Output of a DFT surrogate for known or invented materials.

Ge channel with an a-Nd0.5P0.5O1.22N0.52 dielectric by ML-r2SCAN with hybrid band edges (remark: a learned potential made the glass; this method failed a lab check; 4f levels left out) → ΔEc (Nd0.5P0.5O1.22N0.52 minus Ge) 3.17 eV
GaSb channel with an a-Y0.6Er0.4O1.5 dielectric by ML-r2SCAN with hybrid band edges (remark: a learned potential made the glass; this method failed a lab check; 4f levels left out) → ΔEc (Y0.6Er0.4O1.5 minus GaSb) 2.07 eV
GaN channel with an a-Al0.5B0.5O1.29N0.14 dielectric by ML-r2SCAN with hybrid band edges (remark: a learned potential made the glass; this method failed a lab check) → ΔEc (Al0.5B0.5O1.29N0.14 minus GaN) 3.58 eV
GaN channel with an a-Ga0.9Tb0.1O1.5 dielectric by ML-r2SCAN with hybrid band edges (remark: a learned potential made the glass; this method failed a lab check; 4f levels left out) → ΔEc (Ga0.9Tb0.1O1.5 minus GaN) 0.51 eV